Estimates for ideal, clean interfaces

[ML-r2SCAN+rVV10] Cmcm TiSi2(021) on Fd-3m Si(110) (remark: this method failed a lab check: work of separation): work of separation = 2.3 J/m²
[ML-r2SCAN+rVV10] Zr₅Te₄(110)/PdHg(101): work of separation = 1.4 J/m²
[ML-r2SCAN+rVV10] SnO₂(110)/Li₂AgSb(100): work of separation = 1.8 J/m²
[ML-r2SCAN+rVV10] Pnma Ir2Si(100) on Cmcm HfGe2(010): work of separation = 4.8 J/m²